This document contains no calculations or measurements, only machine-learned estimates of what each named method would give. Some random noise has been added.

For the first-neighbour pair formed by the Ti_Ca substitutional defect and vanadium substituting for Ca in fluorite CaF2, the complex binding energy (sum of the two neutral formation energies minus that of the neutral pair) at the ML-predicted HSE06 level of theory is 1.03 eV.
The ML-predicted HSE06 prediction for the neutral binding energy (referenced to the two isolated neutral defects, positive if pairing is favoured) of the Nb_i defect directly beside the Hf_Al substitutional defect in Al2O3 (R-3c) is about 1.20 eV.
In the case of interstitial Nb and a single vanadium atom replacing B in adjacent positions in the bulk hexagonal BN lattice, the defect-pair binding energy (all species neutral, positive for attraction) from ML-predicted HSE06 is about 2.4 eV.
If you need the defect-pair binding energy for one Sr atom in place of a host Ge atom as a nearest neighbour of vanadium at an interstitial site in rutile GeO2 (remark: all defects neutral), ML-predicted HSE06 gives 5.5 eV.
At the ML-predicted HSE06 level, the pair binding strength (energy by which the neutral pair lies below its separate neutral constituents) for a defect pair in zinc-blende BAs with a single Te atom replacing As next to Sb on the As sublattice is 0.50 eV.
